Predictions of a model fitted to DFT for possibly hypothetical materials (not first-principles results)

We ran ML-HSE06 on an interstitial H atom in triclinic In<sub>4</sub>O<sub>12</sub>Sn<sub>3</sub> (P1) (remark: further charges may be stable) and found that its transition level above valence band (+1/0) is 2.7 eV.
We ran ML-r²SCAN+rVV10 on Cd(NH2)2 (P42/nmc) and found that its shear modulus is 10 GPa.
When orthorhombic B<sub>6</sub>MnRh<sub>14</sub>SiSr (Cmmm) is calculated with ML-r²SCAN, the energy of formation is -0.5 eV/atom.
We ran ML-r²SCAN+rVV10 on Si<sub>3</sub>N<sub>4</sub>(10-10) (P6<sub>3</sub>/m) covered by AuSn(0001) (P6<sub>3</sub>/mmc) (remark: this method failed a lab check) and found that its work of separation is 1.8 J/m².
We ran ML-r²SCAN with hybrid band edges on amorphous Ga0.8Nb0.2S1.7 on GaN (remark: a learned potential made the glass; this method failed a lab check) and found that its electron barrier is 1.1 eV.
We ran ML-HSE06+SOC on the AlAs/ZnSe<sub>0.9375</sub>S<sub>0.0625</sub> interface on a (001) GaAs substrate (remark: this method failed a lab check) and found that its hole barrier from the first layer into the second is 0.5 eV.
When the Ir<sub>3</sub>Si/a-SiO<sub>2</sub> interface is calculated with ML-r²SCAN (remark: a learned potential made the glass), the unrelaxed work of separation is 0.6 J/m².
When ScPt5Al2 (Pmma) is calculated with ML-r²SCAN, the plasma frequency is 3.4 eV.
We ran ML-r²SCAN on Si(110) contacted by Hf<sub>5</sub>Si<sub>3</sub>, with Au segregation and found that its interface energy is 0.8 J/m².
When orthorhombic GaNiPt<sub>4</sub> (Cmmm) is calculated with ML-r²SCAN, the energy of formation is -0.3 eV/atom.
We ran ML-HSE06 on orthorhombic B<sub>18</sub>H<sub>16</sub>S<sub>6</sub>SrZn<sub>3</sub> (P2<sub>1</sub>2<sub>1</sub>2) and found that its electronic permittivity is 3.5.
When paired Ti-on-Ru and Ru-on-Ti antisites in orthorhombic IrRu<sub>3</sub>Ti<sub>4</sub> (Pmmm) (charge: 0) is calculated with ML-r²SCAN, the energy to exchange two nearby atoms is 1.1 eV.
When rhombohedral HgMgO<sub>6</sub>Ti<sub>2</sub> (R3) is calculated with ML-r²SCAN, the estimated band gap is 2.7 eV.
We ran ML-HSE06 on tetragonal Ag<sub>2</sub>CuS<sub>4</sub>Sn (I-4) and found that its estimated band gap is 0.0 eV.
When amorphous S19Si14Se67 is calculated with ML-HSE06 (remark: a learned potential made the glass), the estimated gap without tail states is 2.6 eV.
We ran ML-r²SCAN+rVV10 on monolayer GaSe on Ta2Se and found that its unrelaxed work of separation is 0.3 J/m².
We ran ML-r²SCAN+rVV10 with HSE06 band edges on the La(001)/Sr<sub>2</sub>TiO<sub>4</sub>(001) (K2NiF4 type) interface and found that its electron barrier is -0.3 eV.
We ran an ML model of a learned potential on amorphous Ga<sub>22</sub>Ge<sub>62</sub>Sb<sub>16</sub> and found that its density is 5.0 g/cm³.
When Pd on Si's site in SrSiO3 (C2/c) (in the growth that favours it most) is calculated with ML-r²SCAN with HSE06 band edges (remark: further charges may be stable), the formation energy with Fermi level in mid gap is 2.4 eV.
We ran ML-r²SCAN+rVV10 with HSE06 band edges on the LiCl(100) (Fm-3m)/HfGeO<sub>4</sub>(001) (I4<sub>1</sub>/a) interface and found that its valence offset (film less substrate) is 0.7 eV.
We ran ML-r²SCAN on η-carbide CNi<sub>2</sub>W<sub>4</sub> and found that its phonon-limited resistivity at 300 K is 50 μΩ cm.
When rhombohedral Ba<sub>9</sub>N<sub>6</sub>Np<sub>4</sub>O<sub>32</sub>P<sub>6</sub>Pr<sub>3</sub> (R3) is calculated with ML-r²SCAN, the hole mass is 32 m_e.
We ran an ML model of a dielectric-dependent hybrid+SOC on the β-Al<sub>0.25</sub>In<sub>0.25</sub>Ga<sub>1.5</sub>O<sub>3</sub>/β-Al<sub>0.75</sub>In<sub>0.5</sub>Ga<sub>0.75</sub>O<sub>3</sub> interface on a (−201) β-Al<sub>0.5</sub>Ga<sub>1.5</sub>O<sub>3</sub> substrate (remark: this method failed a lab check) and found that its electron barrier from the first layer into the second is 0.1 eV.
We ran ML-r²SCANh on monoclinic In<sub>3</sub>Li<sub>2</sub>O<sub>12</sub>SbTi<sub>2</sub> (P2<sub>1</sub>) and found that its static permittivity is 23.
We ran ML-r²SCAN+rVV10 on Sb2As2Se3O3 (P21) and found that its mean lattice thermal conductivity with one isotope of each element at 300 K by the Boltzmann equation in r2SCAN is 0.8 W/(m K).
When the (01-11) trigonal Hf<sub>3</sub>TiZn<sub>8</sub> surface (P3m1) is calculated with ML-r²SCAN, the work function is 4.1 eV.
We ran ML-HSE06 on the (100) cubic NaO<sub>12</sub>Sb<sub>3</sub>Sr<sub>4</sub> surface (Im-3m) (from the bulk band edges) and found that its ionization energy is 5.5 eV.
When a Cu-site vacancy in monoclinic Cu<sub>2</sub>In<sub>2</sub>S<sub>5</sub>Zn (Cm) is calculated with ML-r²SCAN+rVV10 with HSE06 band edges (remark: further charges may be stable), the transition level above valence band (0/-1) is 0.1 eV.
When Rb8Cu4Si3Sn3Ge2Te20 (P-1) is calculated with ML-r²SCAN+rVV10, the bulk modulus is 18 GPa.
When Pm(0001) (P6<sub>3</sub>/mmc)/BaBiO<sub>3</sub>(10-1) (C2/m) is calculated with ML-r²SCAN+rVV10 with HSE06 band edges (remark: this method failed a lab check; 4f levels left out), the electron barrier is -0.5 eV.
We ran ML-DD-RSH-CAM on As on S's site in La3AgSiS7 (P63) (remark: further charges may be stable) and found that its transition level above valence band (0/-1) is 1.3 eV.
We ran ML-r²SCAN+rVV10 on the (101) monoclinic Te<sub>3</sub>W<sub>2</sub> surface (Pm) and found that its work function is 4.7 eV.